crystal  functional  remark  result
β-(AlₓGa₁₋ₓ)₂O₃ (x = 0.75)/β-AlₓIn₁₋ₓGaO₃ (x = 0.5) interface, strained to β-Al₀.₅In₀.₂₅Ga₁.₂₅O₃ (−201)  an ML model of a dielectric-dependent hybrid + SOC  this method failed a lab check  valence band offset ΔEv (positive if lower in β-Al₀.₅In₀.₅GaO₃) -0.72 eV
BiScO₃/KTaₓNb₁₋ₓO₃ (x = 0.5) interface, strained to GdScO₃ (001)  an ML model of a dielectric-dependent hybrid + SOC  this method failed a lab check  valence band offset ΔEv (positive if lower in KTa₀.₅Nb₀.₅O₃) 0.81 eV
β-(AlₓIn₁₋ₓ)₂O₃ (x = 0.75)/β-Al₁.₂₅In₀.₅Ga₀.₂₅O₃ interface, strained to β-Ga₂O₃ (010)  an ML model of a dielectric-dependent hybrid + SOC  this method failed a lab check  valence band offset ΔEv (positive if lower in β-Al₁.₂₅In₀.₅Ga₀.₂₅O₃) -0.09 eV
β-(AlₓGa₁₋ₓ)₂Se₃ (x = 0.625)/β-(AlₓGa₁₋ₓ)₂O₃ (x = 0.125) interface, strained to β-AlGaO₃ (010)  an ML model of a dielectric-dependent hybrid + SOC  this method failed a lab check  valence band offset ΔEv (positive if lower in β-Al₀.₂₅Ga₁.₇₅O₃) 0.27 eV
LaLuO3/Sr0.5Ca0.5Zr0.75Ti0.25O3 on PbHfO3(001)  an ML model of a dielectric-dependent hybrid + SOC  this method failed a lab check  valence band offset ΔEv (positive if lower in Sr₀.₅Ca₀.₅Zr₀.₇₅Ti₀.₂₅O₃) 0.64 eV
BaₓPb₁₋ₓHfO₃ (x = 0.5)/PbSnO₃ interface, strained to BiSc₀.₇₅In₀.₂₅O₃ (001)  an ML model of a dielectric-dependent hybrid + SOC  this method failed a lab check  valence band offset ΔEv (positive if lower in PbSnO₃) 0.02 eV
CaZrO3/Sr0.5Ca0.5TiO3 on Sr0.5Ca0.5SnO3(001)  an ML model of a dielectric-dependent hybrid + SOC  this method failed a lab check  valence band offset ΔEv (positive if lower in Sr₀.₅Ca₀.₅TiO₃) -0.73 eV
SrₓPb₁₋ₓHfO₃ (x = 0.5)/KTaO₃ interface, strained to KTa₀.₂₅Nb₀.₇₅O₃ (001)  an ML model of a dielectric-dependent hybrid + SOC  this method failed a lab check  valence band offset ΔEv (positive if lower in KTaO₃) 0.96 eV
KₓAg₁₋ₓNbO₃ (x = 0.5)/KTaO₃ interface, strained to SrTiO₃ (001)  an ML model of a dielectric-dependent hybrid + SOC  this method failed a lab check  valence band offset ΔEv (positive if lower in KTaO₃) 0.71 eV
β-Al0.75In0.5Ga0.75O3/β-Al1.5In0.5O3 on β-AlIn0.5Ga0.5O3(010)  an ML model of a dielectric-dependent hybrid + SOC  this method failed a lab check  valence band offset ΔEv (positive if lower in β-Al₁.₅In₀.₅O₃) 0.26 eV
Ba0.5Pb0.5TiO3/YGa0.5In0.5O3 on NdGaO3(001)  an ML model of a dielectric-dependent hybrid + SOC  this method failed a lab check  valence band offset ΔEv (positive if lower in YGa₀.₅In₀.₅O₃) 1.21 eV
β-(AlₓIn₁₋ₓ)₂O₃ (x = 0.75)/β-Al₀.₇₅In₀.₅Ga₀.₇₅O₃ interface, strained to β-Al₀.₂₅Ga₁.₇₅O₃ (010)  an ML model of a dielectric-dependent hybrid + SOC  this method failed a lab check  valence band offset ΔEv (positive if lower in β-Al₀.₇₅In₀.₅Ga₀.₇₅O₃) -0.28 eV
β-Al₀.₂₅In₀.₂₅Ga₁.₅O₃/β-AlₓIn₁₋ₓGaO₃ (x = 0.5) interface, strained to β-Al₁.₂₅In₀.₂₅Ga₀.₅O₃ (001)  an ML model of a dielectric-dependent hybrid + SOC  this method failed a lab check  valence band offset ΔEv (positive if lower in β-Al₀.₅In₀.₅GaO₃) -0.23 eV
SrZr0.25Ti0.75O3/La0.5Bi0.5GaO3 on NaTaO3(001)  an ML model of a dielectric-dependent hybrid + SOC  this method failed a lab check  valence band offset ΔEv (positive if lower in La₀.₅Bi₀.₅GaO₃) -0.73 eV
NaₓAg₁₋ₓTaO₃ (x = 0.5)/PbTiO₃ interface, strained to PrScO₃ (001)  an ML model of a dielectric-dependent hybrid + SOC  this method failed a lab check  valence band offset ΔEv (positive if lower in PbTiO₃) -0.73 eV
β-(AlₓGa₁₋ₓ)₂O₃ (x = 0.375)/β-(AlₓGa₁₋ₓ)₂O₃ (x = 0.75) interface, strained to β-Ga₂O₃ (010)  an ML model of a dielectric-dependent hybrid + SOC  this method failed a lab check  valence band offset ΔEv (positive if lower in β-Al₁.₅Ga₀.₅O₃) 0.15 eV